Estimates from a network trained on simulations for known or invented materials (not calculations)

Task: estimate the ML model of the study of adsorption in HSE06+D4 (starting from r2SCAN's structures) result for the (001) surface of HgTlS [P21/m].
Answer: adsorption energy E_ads of CO calculated using HSE06 with the D4 dispersion correction -0.03 eV